Machine-learning estimates, not calculations

Crystal; Symmetry; Case; Method; Result
CuAu-type In0.5Ga0.5As; -; molybdenum-arsenic pair (Mo_In–As_i), an ordered alloy; surrogate hybrid DFT (HSE06); E_bind for Fermi energy at mid-gap (positive if bound) 0.61 eV
diamond (carbon); -; beryllium-iron pair (Be_C–Fe_i); estimated hybrid DFT (HSE06); E_bind for (Be_C-Fe_i)•• formed from Be_C× + Fe_i•• (positive if bound) 4.27 eV
monoclinic hafnium(IV) oxide; P2_1/c, monoclinic; tantalum-lithium pair (Ta_Hf–Li_i); ML-hybrid DFT (HSE06); E_bind for (Ta_Hf-Li_i)• formed from Ta_Hf× + Li_i• (positive if bound) 0.18 eV
h-boron nitride; -; yttrium-chlorine pair (Y_B–Cl_i); estimated hybrid DFT (HSE06); E_bind for Fermi energy at the valence band edge (positive if bound) 0.37 eV
wurtzite zinc monoxide; -; pair made of the lithium interstitial and the vanadium interstitial; surrogate hybrid DFT (HSE06); E_bind for Fermi energy at mid-gap (positive if bound) -0.79 eV
monoclinic zirconium(IV) oxide; -; phosphorus-hydrogen pair (P_O–H_i); ML-predicted hybrid DFT (HSE06); E_bind for (P_O-H_i)•• formed from P_O• + H_i• (positive if bound) 0.75 eV
α-quartz SiO2; P3221; Cu on Si's site next to a vacancy of O; estimated hybrid DFT (HSE06); E_bind for Fermi energy at the valence band edge (positive if bound) 2.43 eV
beta-Ga2O3; C2/m; Ta on Ga's site next to interstitial Ni; ML-hybrid DFT (HSE06); E_bind for neutral defects (positive if bound) 0.34 eV
cubic zinc monoselenide; -; nickel-chromium pair (Ni_Zn–Cr_i); ML-estimated hybrid DFT (HSE06); E_bind for (Ni_Zn-Cr_i)• formed from Ni_Zn× + Cr_i• (positive if bound) 0.37 eV
4H-carborundum; -; indium-copper pair (In_C–Cu_i); estimated hybrid DFT (HSE06); E_bind for neutral defects (positive if bound) 2.24 eV
θ-aluminum(III) oxide; -; beryllium-indium pair (BeAl–InAl); ML-predicted hybrid DFT (HSE06); E_bind for (Be_Al-In_Al)× formed from Be_Al× + In_Al× (positive if bound) 0.11 eV
zinc-blende aluminium arsenide; -; scandium-strontium pair (ScAl–SrAl); ML-estimated hybrid DFT (HSE06); E_bind for (Sc_Al-Sr_Al)• formed from Sc_Al× + Sr_Al• (positive if bound) 0.06 eV
zinc-blende GaP; F-43m; Be on Ga's site next to interstitial Mn; ML-hybrid DFT (HSE06); E_bind for Fermi energy at the valence band edge (positive if bound) 1.19 eV
wurtzite aluminium nitride; -; silver-zirconium pair (AgAl–ZrAl); surrogate hybrid DFT (HSE06); E_bind for (Ag_Al-Zr_Al)′ formed from Ag_Al′′ + Zr_Al• (positive if bound) 1.27 eV
wurtzite beryllium monoxide; P6_3mc, hexagonal; lanthanum-zinc pair (LaBe–ZnBe); surrogate hybrid DFT (HSE06); E_bind for neutral defects (positive if bound) 0.69 eV
zircon-type ZrSiO4; -; gallium-nickel pair (Ga_Si–Ni_i); ML-hybrid DFT (HSE06); E_bind for (Ga_Si-Ni_i)× formed from Ga_Si′ + Ni_i• (positive if bound) 0.7 eV
sinoite (disilicon dinitride oxide); -; beryllium-phosphorus pair (BeSi–PSi); ML-estimated hybrid DFT (HSE06); E_bind for (Be_Si-P_Si)× formed from Be_Si′ + P_Si• (positive if bound) 1.19 eV
ordered Hf0.5Zr0.5O2; Pc, monoclinic; scandium-zinc pair (ScHf–ZnHf), an ordered alloy; surrogate hybrid DFT (HSE06); E_bind for (Sc_Hf-Zn_Hf)′′′ formed from Sc_Hf′ + Zn_Hf′′ (positive if bound) -0.22 eV
wurtzite gallium mononitride; -; arsenic-nitrogen pair (As_Ga–N_i); surrogate hybrid DFT (HSE06); E_bind for (As_Ga-N_i)••• formed from As_Ga•• + N_i• (positive if bound) -1.16 eV
zinc-blende Si0.5Ge0.5; F-43m, cubic; cobalt-fluorine pair (Co_i–F_i), an ordered alloy; ML-hybrid DFT (HSE06); E_bind for (Co_i-F_i)•• formed from Co_i• + F_i• (positive if bound) -0.01 eV
diamond cubic Si; Fd-3m; Pd on Si's site next to Pt on Si's site; ML-hybrid DFT (HSE06); E_bind for neutral defects (positive if bound) 1.22 eV
hafnon (hafnium(IV) silicate); -; fluorine-iodine pair (FO–IO); surrogate hybrid DFT (HSE06); E_bind for (F_O-I_O)••• formed from F_O• + I_O•• (positive if bound) -0.27 eV
rutile tin(IV) oxide; P4_2/mnm, tetragonal; silver-silicon pair (AgSn–SiSn); ML-estimated hybrid DFT (HSE06); E_bind for neutral defects (positive if bound) 0.89 eV
zinc-blende GaAs; F-43m; F on As's site next to interstitial Cu; ML-hybrid DFT (HSE06); E_bind for Fermi energy at the valence band edge (positive if bound) -0.25 eV